formula  theory  remark  result
lanthanum lutetium oxide/lanthanum scandate heterostructure on a (001) BiScO3 substrate  an ML model of a dielectric-dependent hybrid+SOC  this method failed a lab check  hole barrier from LaLuO3 into LaScO3 0.40 eV
K0.5Ag0.5NbO3/Ba0.5Pb0.5SnO3 heterostructure on a (001) La0.5Y0.5ScO3 substrate  an ML model of a dielectric-dependent hybrid+SOC  this method failed a lab check  hole barrier from K0.5Ag0.5NbO3 into Ba0.5Pb0.5SnO3 0.27 eV
LaSc0.75In0.25O3/lead hafnate heterostructure on a (001) Sr0.5Pb0.5SnO3 substrate  an ML model of a dielectric-dependent hybrid+SOC  this method failed a lab check  hole barrier from LaSc0.75In0.25O3 into PbHfO3 -0.84 eV
BiGaO3/PbSnO3 on SrHfO3(001)  an ML model of a dielectric-dependent hybrid+SOC  this method failed a lab check  hole barrier from BiGaO3 into PbSnO3 0.28 eV
lanthanum aluminate/SrHf0.25Ge0.75O3 heterostructure on a (001) AgNbO3 substrate  an ML model of a dielectric-dependent hybrid+SOC  this method failed a lab check  hole barrier from LaAlO3 into SrHf0.25Ge0.75O3 0.13 eV
LaAl0.25Ga0.75O3/KTa0.5Nb0.5O3 heterostructure on a (001) KNbO3 substrate  an ML model of a dielectric-dependent hybrid+SOC  this method failed a lab check  hole barrier from LaAl0.25Ga0.75O3 into KTa0.5Nb0.5O3 0.05 eV
barium titanate/Sr0.5Pb0.5TiO3 heterostructure on a (001) YLuO3 substrate  an ML model of a dielectric-dependent hybrid+SOC  this method failed a lab check  hole barrier from BaTiO3 into Sr0.5Pb0.5TiO3 -0.63 eV
bismuth scandate/strontium stannate heterostructure on a (001) Ba0.5Pb0.5TiO3 substrate  an ML model of a dielectric-dependent hybrid+SOC  this method failed a lab check  hole barrier from BiScO3 into SrSnO3 1.56 eV
YAl0.5Sc0.5O3/NaTaO3 on Ba0.5Pb0.5GeO3(001)  an ML model of a dielectric-dependent hybrid+SOC  this method failed a lab check  hole barrier from YAl0.5Sc0.5O3 into NaTaO3 0.16 eV
LaGa0.75Sc0.25O3/K0.5Ag0.5NbO3 heterostructure on a (001) GdScO3 substrate  an ML model of a dielectric-dependent hybrid+SOC  this method failed a lab check  hole barrier from LaGa0.75Sc0.25O3 into K0.5Ag0.5NbO3 -0.43 eV
lead zirconate/strontium hafnate heterostructure on a (001) SrTiO3 substrate  an ML model of a dielectric-dependent hybrid+SOC  this method failed a lab check  hole barrier from PbZrO3 into SrHfO3 1.32 eV
calcium hafnate/PbZr0.25Ti0.75O3 heterostructure on a (001) NdScO3 substrate  an ML model of a dielectric-dependent hybrid+SOC  this method failed a lab check  hole barrier from CaHfO3 into PbZr0.25Ti0.75O3 -1.42 eV
BaZr0.75Ti0.25O3/AgTa0.25Nb0.75O3 heterostructure on a (001) K0.5Ag0.5Ta0.25Nb0.75O3 substrate  an ML model of a dielectric-dependent hybrid+SOC  this method failed a lab check  hole barrier from BaZr0.75Ti0.25O3 into AgTa0.25Nb0.75O3 -0.86 eV
AgTaO3/YInO3 on Sr0.5Pb0.5SnO3(001)  an ML model of a dielectric-dependent hybrid+SOC  this method failed a lab check  hole barrier from AgTaO3 into YInO3 0.50 eV
lead titanate/YAl0.75Sc0.25O3 heterostructure on a (001) LaAlO3 substrate  an ML model of a dielectric-dependent hybrid+SOC  this method failed a lab check  hole barrier from PbTiO3 into YAl0.75Sc0.25O3 1.53 eV
β-Ga2O3/β-(Al0.125Ga0.875)2O3 heterostructure on a (−201) β-Al0.25In0.25Ga1.5O3 substrate  an ML model of a dielectric-dependent hybrid+SOC  this method failed a lab check  hole barrier from β-Ga2O3 into β-Al0.25Ga1.75O3 0.01 eV
lead titanate/Sr0.5Ca0.5Zr0.25Sn0.75O3 heterostructure on a (001) AgNbO3 substrate  an ML model of a dielectric-dependent hybrid+SOC  this method failed a lab check  hole barrier from PbTiO3 into Sr0.5Ca0.5Zr0.25Sn0.75O3 1.81 eV
β-Al1.5Ga0.5O3/β-In0.5Ga1.5O3 on β-Al0.25Ga1.75O3(001)  an ML model of a dielectric-dependent hybrid+SOC  this method failed a lab check  hole barrier from β-Al1.5Ga0.5O3 into β-In0.5Ga1.5O3 -0.45 eV
lead hafnate/strontium hafnate heterostructure on a (001) La0.5Bi0.5Al0.25Sc0.75O3 substrate  an ML model of a dielectric-dependent hybrid+SOC  this method failed a lab check  hole barrier from PbHfO3 into SrHfO3 1.29 eV
KNbO3/PbHfO3 on K0.5Ag0.5TaO3(001)  an ML model of a dielectric-dependent hybrid+SOC  this method failed a lab check  hole barrier from KNbO3 into PbHfO3 -0.73 eV
Sr0.5Ca0.5Hf0.75Sn0.25O3/Ba0.5Pb0.5HfO3 heterostructure on a (001) BaSnO3 substrate  an ML model of a dielectric-dependent hybrid+SOC  this method failed a lab check  hole barrier from Sr0.5Ca0.5Hf0.75Sn0.25O3 into Ba0.5Pb0.5HfO3 -0.90 eV
Ca0.5Pb0.5Zr0.75Sn0.25O3/AgSbO3 on KNbO3(001)  an ML model of a dielectric-dependent hybrid+SOC  this method failed a lab check  hole barrier from Ca0.5Pb0.5Zr0.75Sn0.25O3 into AgSbO3 0.33 eV
β-Al1.25In0.25Ga0.5O3/β-In2O3 heterostructure on a (010) β-Ga2O3 substrate  an ML model of a dielectric-dependent hybrid+SOC  this method failed a lab check  hole barrier from β-Al1.25In0.25Ga0.5O3 into β-In2O3 -0.31 eV
potassium niobate/K0.5Na0.5SbO3 heterostructure on a (001) LaScO3 substrate  an ML model of a dielectric-dependent hybrid+SOC  this method failed a lab check  hole barrier from KNbO3 into K0.5Na0.5SbO3 0.45 eV
silver tantalate/potassium tantalate heterostructure on a (001) Sr0.5Pb0.5Hf0.25Ti0.75O3 substrate  an ML model of a dielectric-dependent hybrid+SOC  this method failed a lab check  hole barrier from AgTaO3 into KTaO3 0.66 eV
KTa0.5Sb0.5O3/BiGaO3 heterostructure on a (001) La0.5Y0.5ScO3 substrate  an ML model of a dielectric-dependent hybrid+SOC  this method failed a lab check  hole barrier from KTa0.5Sb0.5O3 into BiGaO3 -1.26 eV
LaScO3/CaHf0.75Sn0.25O3 on KTa0.75Nb0.25O3(001)  an ML model of a dielectric-dependent hybrid+SOC  this method failed a lab check  hole barrier from LaScO3 into CaHf0.75Sn0.25O3 0.61 eV
lanthanum gallate/PbTi0.25Ge0.75O3 heterostructure on a (001) CaZr0.5Ge0.5O3 substrate  an ML model of a dielectric-dependent hybrid+SOC  this method failed a lab check  hole barrier from LaGaO3 into PbTi0.25Ge0.75O3 -1.11 eV
β-(Al0.375Ga0.625)2O3/β-Al0.25In0.25Ga1.5O3 heterostructure on a (010) β-Sc2O3 substrate  an ML model of a dielectric-dependent hybrid+SOC  this method failed a lab check  hole barrier from β-Al0.75Ga1.25O3 into β-Al0.25In0.25Ga1.5O3 -0.01 eV
Sr0.5Pb0.5HfO3/BaSn0.5Ge0.5O3 heterostructure on a (001) KTaO3 substrate  an ML model of a dielectric-dependent hybrid+SOC  this method failed a lab check  hole barrier from Sr0.5Pb0.5HfO3 into BaSn0.5Ge0.5O3 1.01 eV
β-Al0.25In0.5Ga1.25O3/β-Al0.75In0.25GaO3 heterostructure on a (001) β-Al0.25Ga1.75O3 substrate  an ML model of a dielectric-dependent hybrid+SOC  this method failed a lab check  hole barrier from β-Al0.25In0.5Ga1.25O3 into β-Al0.75In0.25GaO3 0.23 eV
β-Al0.75In0.5Ga0.75O3/β-(In0.25Ga0.75)2O3 heterostructure on a (−201) β-Ga2O3 substrate  an ML model of a dielectric-dependent hybrid+SOC  this method failed a lab check  hole barrier from β-Al0.75In0.5Ga0.75O3 into β-In0.5Ga1.5O3 -0.04 eV